Estimated by a model fitted to DFT

Q: What does estimated r²SCAN+rVV10 give for Fm-3m Co(100) on R-3 BaSnF6(11-20) (remark: this method failed a lab check: work of separation)?
A: The work of separation is 0.3 J/m².